ML estimates for possibly hypothetical materials.

the AlAs/GaP₀.₈₇₅As₀.₁₂₅ interface (substrate: In₀.₆₂₅Al₀.₃₇₅As(001)) was studied in ML-HSE06 with spin–orbit coupling (remark: this method failed a lab check), where its ΔEc (GaAs₀.₁₂₅P₀.₈₇₅ relative to AlAs) equals -0.25 eV.
Within ML-HSE06 with spin–orbit coupling, In0.875Al0.125P0.625Sb0.375/AlP on In0.4375Ga0.5625P(001) (remark: this method failed a lab check) is found to have a ΔEc (AlP relative to In₀.₈₇₅Al₀.₁₂₅P₀.₆₂₅Sb₀.₃₇₅) of -0.12 eV.
Within ML-HSE06 with spin–orbit coupling, the GaAs₀.₁₂₅P₀.₅₆₂₅Sb₀.₃₁₂₅/Ga₀.₆₈₇₅Al₀.₃₁₂₅As interface (substrate: Al₀.₁₈₇₅Ga₀.₈₁₂₅P(001)) (remark: this method failed a lab check) is found to have a ΔEc (Al₀.₃₁₂₅Ga₀.₆₈₇₅As relative to GaAs₀.₁₂₅P₀.₅₆₂₅Sb₀.₃₁₂₅) of 0.07 eV.
Within ML-HSE06 with spin–orbit coupling, the Zn₀.₃₇₅Cd₀.₆₂₅S₀.₀₆₂₅Se₀.₉₃₇₅/GaP₀.₀₆₂₅As₀.₉₃₇₅ interface (substrate: GaAs(001)) (remark: this method failed a lab check) is found to have a ΔEc (GaAs₀.₉₃₇₅P₀.₀₆₂₅ relative to Zn₀.₃₇₅Cd₀.₆₂₅S₀.₀₆₂₅Se₀.₉₃₇₅) of 0.43 eV.
the Ga₀.₁₈₇₅Al₀.₈₁₂₅As/GaAs interface (substrate: InP(001)) was studied in ML-HSE06 with spin–orbit coupling (remark: this method failed a lab check), where its ΔEc (GaAs relative to Al₀.₈₁₂₅Ga₀.₁₈₇₅As) equals -0.43 eV.
the Ga₀.₆₂₅Al₀.₃₇₅N/In₀.₀₆₂₅Al₀.₈₇₅Ga₀.₀₆₂₅N interface (substrate: GaN(0001)) was studied in ML-HSE06 with spin–orbit coupling (remark: this method failed a lab check), where its ΔEc (In₀.₀₆₂₅Al₀.₈₇₅Ga₀.₀₆₂₅N relative to Al₀.₃₇₅Ga₀.₆₂₅N) equals 0.46 eV.
the GaN/Mg₀.₁₈₇₅Cd₀.₀₆₂₅Zn₀.₇₅O interface (substrate: GaN(101̄0)) was studied in ML-HSE06 with spin–orbit coupling (remark: this method failed a lab check), where its ΔEc (Mg₀.₁₈₇₅Cd₀.₀₆₂₅Zn₀.₇₅O relative to GaN) equals -0.28 eV.
the In₀.₆₈₇₅Al₀.₃₁₂₅P₀.₈₁₂₅Sb₀.₁₈₇₅/Ga₀.₆₂₅In₀.₃₇₅As interface (substrate: InP(001)) was studied in ML-HSE06 with spin–orbit coupling (remark: this method failed a lab check), where its ΔEc (In₀.₃₇₅Ga₀.₆₂₅As relative to In₀.₆₈₇₅Al₀.₃₁₂₅P₀.₈₁₂₅Sb₀.₁₈₇₅) equals -0.63 eV.
Within ML-HSE06 with spin–orbit coupling, the InSb₀.₁₈₇₅As₀.₈₁₂₅/GaAs interface (substrate: Al₀.₃₁₂₅Ga₀.₆₈₇₅Sb(001)) (remark: this method failed a lab check) is found to have a ΔEc (GaAs relative to InAs₀.₈₁₂₅Sb₀.₁₈₇₅) of 0.14 eV.
the Ga₀.₇₅Al₀.₂₅P/In₀.₁₂₅Al₀.₆₂₅Ga₀.₂₅As interface (substrate: GaAs₀.₁₂₅P₀.₈₇₅(110)) was studied in ML-HSE06 with spin–orbit coupling (remark: this method failed a lab check), where its ΔEc (In₀.₁₂₅Al₀.₆₂₅Ga₀.₂₅As relative to Al₀.₂₅Ga₀.₇₅P) equals -0.37 eV.
the AlP₀.₆₂₅As₀.₃₇₅/Ga₀.₅₆₂₅In₀.₄₃₇₅P interface (substrate: GaP₀.₈₇₅Sb₀.₁₂₅(110)) was studied in ML-HSE06 with spin–orbit coupling (remark: this method failed a lab check), where its ΔEc (In₀.₄₃₇₅Ga₀.₅₆₂₅P relative to AlAs₀.₃₇₅P₀.₆₂₅) equals 0.33 eV.
Within ML-HSE06 with spin–orbit coupling, Zn0.875Cd0.125Se/Zn0.375Cd0.25Mg0.375S on Si0.5Ge0.5(001) (remark: this method failed a lab check) is found to have a ΔEc (Zn₀.₃₇₅Cd₀.₂₅Mg₀.₃₇₅S relative to Zn₀.₈₇₅Cd₀.₁₂₅Se) of 0.14 eV.
the Zn₀.₈₇₅Hg₀.₁₂₅Te/ZnTe interface (substrate: GaSb(110)) was studied in ML-HSE06 with spin–orbit coupling (remark: this method failed a lab check), where its ΔEc (ZnTe relative to Hg₀.₁₂₅Zn₀.₈₇₅Te) equals 0.26 eV.
Within ML-HSE06 with spin–orbit coupling, the InP/Ga₀.₈₇₅Al₀.₁₂₅As interface (substrate: GaAs₀.₀₆₂₅P₀.₉₃₇₅(001)) (remark: this method failed a lab check) is found to have a ΔEc (Al₀.₁₂₅Ga₀.₈₇₅As relative to InP) of 0.45 eV.
the ZnSe/In₀.₂₅Al₀.₁₈₇₅Ga₀.₅₆₂₅As interface (substrate: GaAs(001)) was studied in ML-HSE06 with spin–orbit coupling (remark: this method failed a lab check), where its ΔEc (In₀.₂₅Al₀.₁₈₇₅Ga₀.₅₆₂₅As relative to ZnSe) equals -0.13 eV.
Within ML-HSE06 with spin–orbit coupling, In0.4375Ga0.5625As/InAs on AlAs(001) (remark: this method failed a lab check) is found to have a ΔEc (InAs relative to In₀.₄₃₇₅Ga₀.₅₆₂₅As) of -0.26 eV.